{"compound": "Zn2Fe4Tm3Te12", "space_group": "C2/m", "method": "ML-r2SCAN+rVV10", "enthalpy of formation [eV atom⁻¹]": -0.6}
{"compound": "film of orthorhombic TlF (100) on tetragonal Bi2O2Se (112)", "method": "ML-r2SCAN+rVV10 with HSE06 band edges", "valence band offset ΔE_v (positive if lower in the substrate) [eV]": -1.1}